V2Zn (I4/mcm)
functional: ML-r²SCAN
ε_2^inter(3 eV): 19.6

Y5BiS5 (P-62m)
functional: ML-r2SCAN+rVV10
ε_2^inter(3 eV): 4.50

Rh2Zn5 (P-6)
functional: ML-r²SCAN
ε_2^inter(3 eV): 11.1

NbRhIrNi (Pmmm)
functional: ML-r²SCAN
ε_2^inter(3 eV): 32.0

GaVZnC (P-3m1)
functional: ML-r²SCAN
ε_2^inter(3 eV): 17.0

Y6GeTe2S3 (C2/m)
functional: ML-r2SCAN+rVV10
ε_2^inter(3 eV): 6.11

Sr2Si4SnPd3Au (P4mm)
functional: ML-r²SCAN
ε_2^inter(3 eV): 8.7

Sc4MgFe2Ni (I4)
functional: ML-r²SCAN
ε_2^inter(3 eV): 13.1

LaMg4Cu2 (P42/mnm)
functional: ML-r²SCAN
ε_2^inter(3 eV): 7.70

La2PdIr3Ti4 (P-4m2)
functional: ML-r²SCAN
ε_2^inter(3 eV): 16.3

Ga6FeSiGe (R-3m)
functional: ML-r²SCAN
ε_2^inter(3 eV): 24.5

Ta3NiAl2C (Fd-3m)
functional: ML-r²SCAN
ε_2^inter(3 eV): 14.4

Y6Ga2ON (Fm-3m)
functional: ML-r2SCAN+rVV10
ε_2^inter(3 eV): 10.7

Sr2GaIn2 (C2/m)
functional: ML-r2SCAN+rVV10
ε_2^inter(3 eV): 12.1

Ni23Ge6Se4 (Cm)
functional: ML-r2SCAN+rVV10
ε_2^inter(3 eV): 9.2

SrMgAl3 (I-4m2)
functional: ML-r²SCAN
ε_2^inter(3 eV): 17.5

Ni7Co3Si4 (C2/m)
functional: ML-r²SCAN
ε_2^inter(3 eV): 10.7

Rh5TiRu6 (Immm)
functional: ML-r²SCAN
ε_2^inter(3 eV): 22.0

Sc4In3Au (Pmm2)
functional: ML-r²SCAN
ε_2^inter(3 eV): 9.8

YBe2Bi2 (P-3m1)
functional: ML-r2SCAN+rVV10
ε_2^inter(3 eV): 15.8

Ca4AuCd3 (P4/mmm)
functional: ML-r²SCAN
ε_2^inter(3 eV): 6.44

LuY2ScS4 (P2/m)
functional: ML-r²SCAN
ε_2^inter(3 eV): 1.15

Ti5Au (Cmmm)
functional: ML-r²SCAN
ε_2^inter(3 eV): 14.7

Zr2ZnCo2Cu2Ni (R3m)
functional: ML-r²SCAN
ε_2^inter(3 eV): 15.2